Machine-learning estimates, not calculations

compound; symmetry; case; method; result
wurtzite GaN; No. 186; Li_Ga-Y_Ga associate; ML-HSE06; pairing energy (neutral defects, > 0 is attractive) 0.35 eV
alpha-quartz SiO2; P3221; Cd on Si's site next to N on O's site; ML-HSE06; pairing energy (Cd_Si⁰ + N_O⁺¹ ⇌ (Cd_Si-N_O)⁺¹, > 0 is attractive) 3.37 eV
β-Ga2O3; -; diffusion of interstitial bismuth, q=+3; ML-predicted r2SCAN; migration barrier 1.48 eV
h-BN; -; Ga_B-V_B associate; ML-HSE06; pairing energy (Ga_B⁰ + V_B⁻¹ ⇌ (Ga_B-V_B)⁻¹, > 0 is attractive) 1.52 eV